In place of calculations or measurements, all entries below give a machine-learned model's estimate of what the named method would yield. Some random noise has been added.

For an interstitial Li atom at the interface of FeGe on Ge(001) (remark: an idealized interface), we find the ML-estimated r2SCAN best-site segregation energy to be about -1.0 eV.
For the solute segregation energy (energy with the dopant at its preferred interface site less that with it in the semiconductor) for substitutional Al on the Si site at the interface that Si(001) forms with PdGe (remark: an idealized interface), the ML-estimated r2SCAN value is -0.89 eV.
We consider interstitial Ru in the interfacial region of VCoSi/SiGe(110) (remark: an idealized interface), for which the ML-estimated r2SCAN segregation energy (energy change on moving the dopant from inside the semiconductor to its most stable interface site) is about -2.46 eV.
The ML-estimated r2SCAN number for the segregation energy (dopant energy at the best interface site minus that inside the semiconductor) of an interface between NbB (relaxed from COD 1511254) and Si(111) containing the Mn interstitial (remark: an idealized interface) is -2.09 eV.
Q: What is the ML-estimated r2SCAN dopant segregation energy for the TaGe2/Si(110) heterointerface hosting Zn at a site normally held by Si (remark: an idealized interface)? A: -2.4 eV.
We report the ML-estimated r2SCAN interface segregation energy (referenced to the dopant inside the semiconductor, negative if the best interface site attracts it) for S on the Si sublattice placed at the amorphous SiO2-on-SiGe3(001) interface (remark: an idealized interface; a learned potential made the glass) as about -2.3 eV.
For the segregation energy (minimum dopant energy over interface sites minus its energy within the semiconductor) of a single Nb interstitial in the interfacial region of Pb/Ge(001) (remark: an idealized interface), ML-estimated r2SCAN yields -2.07 eV.
If you need the segregation energy (energy change on moving the dopant from inside the semiconductor to its most stable interface site) for the Na interstitial at an interface site in the ScRh3/Si(001) stack (remark: an idealized interface), ML-estimated r2SCAN gives -1.2 eV.
